Estimates from a network trained on simulations for possibly hypothetical materials (not calculations):

[ML-HSE06] Mg2SiGeAs4 (I-42d, #122): E_form = -0.35 eV atom⁻¹
[ML-r²SCAN] O5In4Zn (P4/mmm): E_form = -1.45 eV atom⁻¹
[ML-r²SCAN] Zr2AgZn (P4/mmm): E_form = -0.14 eV atom⁻¹
[ML-r²SCAN] ScTaCr4 (F-43m): E_form = 0.20 eV atom⁻¹
[ML-r2SCAN+rVV10] La13Fe2Sn2Bi5 (Fmmm, #69): E_form = -0.75 eV atom⁻¹
[ML-r²SCAN] La2ZnO4 (Cmce): E_form = -3.05 eV atom⁻¹
[ML-r²SCAN] In3Ta2O6 (P-1): E_form = -2.21 eV atom⁻¹
[ML-r²SCAN] Hf3PbC2Bi (P2/m, #10): E_form = -0.72 eV atom⁻¹